Calculated results with some random noise added

HfZrO4 (Pc), Al-on-Zr substitution next to Y substituting for Hf, an ordered alloy / approximate HSE06 / binding energy (positive if they attract) (Fermi level at the conduction band's bottom) -0.04 eV
Ge, interstitially diffusing Ti carrying total charge +1, diamond-cubic, unpaired electrons: 3 / approximate r2SCAN / rate-limiting migration barrier (in all three dimensions) 0.7 eV
α-Al2O3 (R-3c), Y in place of one Al atom beside C at an O site / approximate HSE06 / position of the 0/-1 level above the VBM 4.01 eV
4H-SiC, Co(i)(+1), unpaired electrons: 2 / approximate r2SCAN / long-range migration barrier (within the (0 0 1) plane) 2.12 eV
In0.5Ga0.5As, with In and Ga in alternate (001) planes (the real alloy is mostly random), nearest-neighbour configuration of the V_Ga defect and a vacant As site / approximate HSE06 (remark: at or just beyond a band edge in HSE06) / +1/0 thermodynamic level (from VBM) -0.33 eV
wurtzite GaN, Mn_Ga-S_N complex / approximate HSE06 / +2/+1 level, VBM-referenced -0.12 eV
monoclinic HfO2, silicon replacing a hafnium atom next to an extra, interstitial fluorine atom / approximate HSE06 (remark: the host may rearrange around Si_Hf–F_i(0); Si_Hf–F_i can rearrange into a lower defect; the host may rearrange around F_i(0); F_i can rearrange into a lower defect) / fixed-charge binding energy for Si_Hf(0) + F_i(0) → Si_Hf–F_i(0) 0.82 eV
rock-salt MgO, interstitially diffusing N, q = -1 / approximate r2SCAN / migration barrier (in all three dimensions) 1.34 eV
cubic Y2O3 (Ia-3), germanium replacing an yttrium atom paired with a hydrogen interstitial / approximate HSE06 / binding energy of the pair in charge state -2 -0.06 eV
litharge-type SnO, N_O-V_Sn pair / approximate HSE06 / complex binding energy, N_O(-1) + v_Sn(-2) → N_O–v_Sn(-3) -1.31 eV
SiGe, ordered as zinc blende (the real alloy is random), P at a Ge site next to P at a Si site / approximate HSE06 (remark: P_Ge–P_Si can rearrange into a lower defect) / +1/0 level, VBM-referenced 0.51 eV
monoclinic ZrO2 (P21/c), Cl_O-Ta_Zr pair / approximate HSE06 / (0/-2) level measured from the valence band maximum 4.86 eV
β-Si3N4, C at a site normally held by Si in the first coordination shell of a vacant Si site / approximate HSE06 (remark: the host may rearrange around C_Si–v_Si(-2); C_Si–v_Si can rearrange into a lower defect; v_Si can rearrange into a lower defect) / energy released by the reaction C_Si(0) + v_Si(-2) → C_Si–v_Si(-2) 1.48 eV
rhombohedral LaAlO3 (R-3c), Hf on the Al sublattice directly beside one Hf atom in place of a host Al atom / approximate HSE06 (remark: the host may rearrange around Hf_Al–Hf_Al(0)) / binding energy (positive if they attract) (between neutral defects) 0.91 eV
ZnTe (F-43m), nearest-neighbor pair of a vacancy on the zinc site and nitrogen replacing a tellurium atom / approximate HSE06 (remark: N_Te–v_Zn can rearrange into a lower defect) / pair binding energy at total charge -2 0.13 eV
silicon, nearest-neighbor pair of nitrogen replacing a silicon atom and indium on the silicon site / approximate HSE06 (remark: at or just beyond a band edge in HSE06) / 0/-1 thermodynamic level (from VBM) 1.03 eV
c-In2O3, interstitial H next to interstitial O / approximate HSE06 / binding energy when E_F lies at the conduction band's bottom 1.35 eV
zinc-blende InP, S_P substitution next to Sn in place of one In atom / approximate HSE06 / transition level above valence band (+2/0) 1.29 eV
β-Ga2O3, substitutional Be on the Ga sublattice next to a Ca_Ga substitution / approximate HSE06 / binding energy (positive if they attract) (Be_Ga(0) + Ca_Ga(0) → Be_Ga–Ca_Ga(0)) 1.12 eV
3C-GaP, S_P-V_P complex / approximate HSE06 (remark: the host may rearrange around S_P–v_P(0); S_P–v_P can rearrange into a lower defect) / transition level above valence band (+2/0) 0.61 eV
rutile SnO2, tantalum substituting for tin beside nitrogen substituting for oxygen / approximate HSE06 / +1/0 thermodynamic level (from VBM) 1.96 eV
orthorhombic Si2N2O, complex of F on the O sublattice and the O monovacancy at nearest-neighbour separation / approximate HSE06 / transition level above valence band (-1/-2) 5.48 eV
wurtzite AlN, B on Al's site next to Li on Al's site / approximate HSE06 / binding energy of the pair in charge state -2 0.26 eV
SiO2 (P3221), vacancy-mediated C diffusion, α-quartz, on O's site, paired with a vacancy of O, charge -2 / approximate r2SCAN (remark: The r2SCAN search in the smaller supercell gave a path whose top lies 0.4 eV above this path's highest saddle in that same cell; In r2SCAN a form with the empty site further from the guest, or the host further rearranged, lies up to 0.8 eV below the lowest compact form; The r2SCAN search in 72 sites also met a path whose top is at only about 4.2 eV; The lowest form's or the saddle's largest moves, in the smaller cell and then in HSE06, add up to over 0.8 Å, so HSE06's value is less sure) / migration barrier (along [0 0 1]) 4.85 eV